{"formula": "dicalcium silicate", "sg": "Pnma", "case": "(100) facet", "xc": "ML-r2SCAN meta-GGA", "ionization potential (IP) [eV]": 4.49}
{"formula": "ZnSnAsP", "sg": "R3m", "case": "(11-20) facet", "xc": "ML-r2SCAN meta-GGA", "ionization potential (IP) [eV]": 5.12}
{"formula": "Ho3TcO5N", "sg": "Cmc2_1", "case": "(110) facet", "xc": "ML-r2SCAN meta-GGA", "remark": "4f levels left out", "ionization potential (IP) [eV]": 3.82}
{"formula": "barium peroxide", "sg": "I4/mmm", "case": "(110) facet", "xc": "ML-r²SCAN+rVV10", "ionization potential (IP) [eV]": 3.52}
{"formula": "CePN3", "sg": "Pnma", "case": "(100) facet", "xc": "ML-r2SCAN meta-GGA", "ionization potential (IP) [eV]": 5.33}
{"formula": "Ba2MgO3", "sg": "Fddd", "case": "(100) surface", "xc": "ML-r²SCAN+rVV10", "ionization potential (IP) [eV]": 3.30}
{"formula": "CuBr2Cl3", "sg": "P-1", "case": "(1-12) surface", "xc": "ML-r²SCAN+rVV10", "ionization potential (IP) [eV]": 6.59}
{"formula": "LiLaHf2N4", "sg": "Cmcm", "case": "(001) facet", "xc": "ML-r²SCAN+rVV10", "ionization potential (IP) [eV]": 3.70}
{"formula": "TlSrCl3", "sg": "Cmcm", "case": "(111) facet", "xc": "ML-r2SCAN meta-GGA", "ionization potential (IP) [eV]": 6.64}
{"formula": "SrZrGeO5", "sg": "C2/c", "case": "(100) facet", "xc": "ML-r2SCAN meta-GGA", "ionization potential (IP) [eV]": 6.44}
{"formula": "copper(I) iodide", "sg": "F-43m", "case": "(110) facet", "xc": "ML-r²SCAN+rVV10", "ionization potential (IP) [eV]": 5.08}
{"formula": "NaIn2O3", "sg": "I4/mmm", "case": "(001) surface", "xc": "ML-r2SCAN meta-GGA", "ionization potential (IP) [eV]": 4.30}
{"formula": "Ca2LaMoO5N", "sg": "Cmc2_1", "case": "(131) facet", "xc": "ML-r2SCAN meta-GGA", "ionization potential (IP) [eV]": 5.11}
{"formula": "cobalt metagermanate", "sg": "R-3", "case": "(01-15) facet", "xc": "ML-r2SCAN meta-GGA", "ionization potential (IP) [eV]": 5.66}
{"formula": "NiPtCl4", "sg": "P2/m", "case": "(001) facet", "xc": "ML-r²SCAN+U", "ionization potential (IP) [eV]": 6.65}
{"formula": "Ge2WO6", "sg": "P-31m", "case": "(2-1-11) facet", "xc": "ML-r2SCAN meta-GGA", "ionization potential (IP) [eV]": 5.55}